La2ZnRh10 [I4/mmm], (001) surface | ML-DFT-r2SCAN | WF 3.79 eV